The ML-estimated shear modulus of Nb2InCu is usually quoted as 72 GPa.
The ML-estimated shear modulus of Hf1.06Ni2Sn1.94 is usually quoted as 59 GPa.